Estimates, from a fitted model

Columns: ML-estimated formation enthalpy [eV/atom]; ML-estimated Debye temperature [K]; ML-estimated compression modulus [GPa]; ML-estimated volume per atom [Å³ per atom]
Nd3O4 (space group Pnma): -3.74 357 134 15.7
SrMn3V2SO12: -2.33 424 81 12.9
titanium iron germanide (TiFe2Ge): -0.46 569 197 12.2
SnAsS3: -0.36 214 22.2 23
iridium iodide (IrI2): -0.17 125 25.2 30
strontium selenide (SrSe2): -1.54 232 47.0 28
La-Mg compound LaMg5: -0.10 310 39.1 26
iron hydride (Fe3H) (space group Pnma, orthorhombic): 0.00 456 138 9.5